monolayer Bi2Se3 on Ru(0001) was studied in ML-r²SCAN+rVV10 with HSE06 band edges (remark: this method failed a lab check), where its n-type Schottky barrier height equals -0.78 eV.
Within ML-r²SCAN+rVV10 with HSE06 band edges, 1L-PtSe₂ on a TaSe₂ electrode (remark: this method failed a lab check) is found to have an n-type Schottky barrier height of 1.29 eV.
Within ML-r²SCAN+rVV10 with HSE06 band edges, monolayer ZrS3 on Cu(110) (remark: this method failed a lab check) is found to have an n-type Schottky barrier height of 0.22 eV.
1L-GeS on a NbC (100) electrode was studied in ML-r²SCAN+rVV10 with HSE06 band edges (remark: this method failed a lab check), where its n-type Schottky barrier height equals 0.56 eV.
1L-phosphorene on a Co (10-10) electrode was studied in ML-r²SCAN+rVV10 with HSE06 band edges (remark: this method failed a lab check), where its n-type Schottky barrier height equals 0.61 eV.
Within ML-r²SCAN+rVV10 with HSE06 band edges, monolayer HfSe2 on Ta(111) (remark: this method failed a lab check) is found to have an n-type Schottky barrier height of 0.29 eV.
1L-BiOBr on a Bi (01-12) electrode was studied in ML-r²SCAN+rVV10 with HSE06 band edges (remark: this method failed a lab check), where its n-type Schottky barrier height equals -0.34 eV.
1L-WS₂ on a graphite electrode was studied in ML-r²SCAN+rVV10 with HSE06 band edges (remark: this method failed a lab check), where its n-type Schottky barrier height equals 0.71 eV.
1L-MoSi₂N₄ on an Ag (110) electrode was studied in ML-r²SCAN+rVV10 with HSE06 band edges (remark: this method failed a lab check), where its n-type Schottky barrier height equals 0.03 eV.
1L-MoSSe (Se side down) on an Au (111) electrode was studied in ML-r²SCAN+rVV10 with HSE06 band edges (remark: this method failed a lab check), where its n-type Schottky barrier height equals 0.92 eV.
Within ML-r²SCAN+rVV10 with HSE06 band edges, 1L-antimonene on a Bi (0001) electrode (remark: this method failed a lab check) is found to have an n-type Schottky barrier height of 0.56 eV.
1L-BiOI on an Ag (110) electrode was studied in ML-r²SCAN+rVV10 with HSE06 band edges (remark: this method failed a lab check), where its n-type Schottky barrier height equals -0.61 eV.
monolayer HfSe2 on Pd(111) was studied in ML-r²SCAN+rVV10 with HSE06 band edges (remark: this method failed a lab check), where its n-type Schottky barrier height equals 0.40 eV.
Within ML-r²SCAN+rVV10 with HSE06 band edges, 1L-TiS₃ on a Sn (101) electrode (remark: this method failed a lab check) is found to have an n-type Schottky barrier height of 0.22 eV.
monolayer SnSe2 on Pd(100) was studied in ML-r²SCAN+rVV10 with HSE06 band edges (remark: this method failed a lab check), where its n-type Schottky barrier height equals 0.15 eV.
Within ML-r²SCAN+rVV10 with HSE06 band edges, 1L-ZrNCl on an AuIn₂ (111) electrode (remark: this method failed a lab check) is found to have an n-type Schottky barrier height of 0.16 eV.